Estimated by a model fitted to DFT

## alpha-quartz silicon(IV) oxide, substitutional Re impurity at the Si site adjacent to an interstitial H atom
surrogate HSE06 hybrid DFT results
remark: shallow levels aren't counted
transition level below conduction band (+2/+1): 5.08 eV

## gallium mononitride, Ga-on-N antisite adjacent to a substitutional Mn impurity at the Ga site
ML-HSE06 hybrid DFT results
remark: shallow levels aren't counted
transition level below conduction band (0/-1): 0.55 eV

## HfZrO4 (Pc), Ag on Zr's site next to S on O's site, an ordered alloy
surrogate HSE06 hybrid DFT results
remark: shallow levels aren't counted
transition level below conduction band (+1/-1): 3.22 eV

## tetragonal strontium titanium trioxide (I4/mcm, No. 140), substitutional Al impurity at the Ti site adjacent to a substitutional Li impurity at the Ti site
estimated HSE06 hybrid DFT results
remark: shallow levels aren't counted
transition level below conduction band (0/-1): 2.8 eV